Estimated by a model fitted to DFT

When Be on Al's site next to interstitial Cu in alpha-Al2O3 (space group R-3c) is calculated with surrogate hybrid DFT (HSE06) (remark: shallow levels aren't counted), the transition level above valence band (0/-2) is 7.64 eV.
We ran estimated hybrid DFT (HSE06) on a defect pair of molybdenum incorporated on the gallium sublattice and nitrogen incorporated on the oxygen sublattice (Mo_Ga–N_O) in beta-Ga2O3 (space group C2/m, #12) (remark: shallow levels aren't counted) and found that its transition level above valence band (0/-1) is 3.9 eV.
We ran surrogate hybrid DFT (HSE06) on C on N's site next to Fe on Al's site in wurtzite AlN (space group P63mc) (remark: shallow levels aren't counted) and found that its transition level above valence band (+1/0) is 0.7 eV.
When a defect pair of boron incorporated on the silicon sublattice and calcium incorporated on the silicon sublattice (B_Si–Ca_Si) in β-Si3N4 is calculated with ML-hybrid DFT (HSE06) (remark: shallow levels aren't counted), the transition level above valence band (+1/0) is 0.37 eV.
We ran estimated hybrid DFT (HSE06) on a defect pair of sodium incorporated on the hafnium sublattice and potassium at an interstitial site (Na_Hf–K_i) in baddeleyite-type HfO2 (remark: shallow levels aren't counted) and found that its transition level above valence band (+1/0) is 0.55 eV.
We ran estimated hybrid DFT (HSE06) on a defect pair of magnesium incorporated on the zinc sublattice and selenium incorporated on the sulfur sublattice (Mg_Zn–Se_S) in zincblende ZnS (space group F-43m, #216) (remark: shallow levels aren't counted) and found that its transition level above valence band (+1/0) is 0.23 eV.
When Mg on Si's site next to Si on C's site in 4H-SiC (space group P63mc) is calculated with ML-predicted hybrid DFT (HSE06) (remark: shallow levels aren't counted), the transition level above valence band (0/-1) is 1.39 eV.
We ran ML-predicted hybrid DFT (HSE06) on N on O's site next to Sb on Y's site in cubic Y2O3 (space group Ia-3) (remark: shallow levels aren't counted) and found that its transition level above valence band (+3/+2) is 1.18 eV.
We ran estimated hybrid DFT (HSE06) on a defect pair of sodium at an interstitial site and vanadium at an interstitial site in rutile GeO2 (space group P42/mnm, #136) (remark: shallow levels aren't counted) and found that its transition level above valence band (+3/+2) is 2.39 eV.
We ran surrogate hybrid DFT (HSE06) on Na on Si's site next to interstitial Cu in Si2N2O (space group Cmc21) (remark: shallow levels aren't counted) and found that its transition level above valence band (0/-1) is 1.91 eV.
We ran ML-predicted hybrid DFT (HSE06) on a defect pair of beryllium incorporated on the scandium sublattice and calcium incorporated on the scandium sublattice (Be_Sc–Ca_Sc) in bixbyite Sc2O3 (remark: shallow levels aren't counted) and found that its transition level above valence band (+1/0) is 0.69 eV.
We ran estimated hybrid DFT (HSE06) on a defect pair of nitrogen on a lattice site and titanium on a lattice site (N_Si–Ti_Si) in Si-I (remark: shallow levels aren't counted) and found that its transition level above valence band (0/-1) is 0.7 eV.
When a defect pair of boron incorporated on the silicon sublattice and calcium incorporated on the zirconium sublattice (B_Si–Ca_Zr) in zircon (ZrSiO4) is calculated with ML-hybrid DFT (HSE06) (remark: shallow levels aren't counted), the transition level above valence band (+1/0) is 0.5 eV.
We ran ML-predicted hybrid DFT (HSE06) on a defect pair of zirconium incorporated on the silicon sublattice and nitrogen at an interstitial site (Zr_Si–N_i) in α-quartz SiO2 (remark: shallow levels aren't counted) and found that its transition level above valence band (+1/0) is 2.68 eV.
We ran estimated hybrid DFT (HSE06) on a defect pair of aluminum incorporated on the indium sublattice and an indium vacancy defect (Al_In–v_In) in InGaZnO4 (space group P2/m, #10) (ordered alloy phase) (remark: shallow levels aren't counted) and found that its transition level above valence band (-2/-3) is 1.6 eV.
We ran estimated hybrid DFT (HSE06) on a defect pair of a gallium vacancy defect and cobalt at an interstitial site (v_Ga–Co_i) in ZB GaAs (remark: shallow levels aren't counted) and found that its transition level above valence band (0/-1) is 0.17 eV.